Surrogate-model predictions

Within surrogate HSE06, the Ge_C substitutional defect with the Sb_C substitutional defect as its nearest neighbour in 4H-SiC (remark: shallow levels aren't counted) is found to have a position of the +2/+1 level above the VBM of 0.32 eV.

Within ML-estimated HSE06, W migration by the interstitial mechanism in BeO in P63mc (wurtzite, charge +2) is found to have a hopping barrier for long-range diffusion of 2.13 eV.